Estimates for ideal, clean interfaces

Formula, Theory, Remark, Work per unit area to separate the interface into two free surfaces [J/m^2]
Fd-3m Ge(110) on Pnma Sr3SiO(100), ML-r2SCAN+rVV10, -, 1.76
film of PdSb2 (100) on cubic TaN (100), ML-r2SCAN+rVV10, -, 1.25
film of hexagonal Co (0001) on K3P (0001), ML-r2SCAN+rVV10, this method failed a lab check: work of separation, 0.7
film of ThRh3 (100) on MnGa (001), ML-r2SCAN+rVV10, -, 4.8